# Machine-learning estimates for materials that may not exist

When Fm-3m TiN(100) on Fm-3m Na2Te(110) is calculated with ML-r2SCAN+rVV10, the interface dipole is -0.06 eV.
We ran ML-r2SCAN+rVV10 on the cubic Ge(110)/orthorhombic Ca2SiO4(110) interface and found that its interface dipole is 1.97 eV.
When the cubic BP(110)/trigonal PtS2(0001) interface is calculated with ML-r2SCAN+rVV10, the interface dipole is -0.17 eV.
When the rhombohedral Bi(01-12)/cubic BP(110) interface is calculated with ML-r2SCAN+rVV10, the interface dipole is -1.34 eV.
We ran ML-r2SCAN+rVV10 on the tetragonal La2Pd2O5(110)/hexagonal MgTe(10-10) interface and found that its interface dipole is -2.10 eV.
We ran ML-r2SCAN+rVV10 on F-43m ZnSe(110) on C2/c CaAl4O7(100) and found that its interface dipole is 1.17 eV.
When the cubic GaAs(110)/cubic PbSe(111) interface is calculated with ML-r2SCAN+rVV10, the interface dipole is 0.36 eV.
When the ε-GaSe(0001)/orthorhombic Mg2SiO4(100) interface, fit 2 is calculated with ML-r2SCAN+rVV10, the interface dipole is -0.10 eV.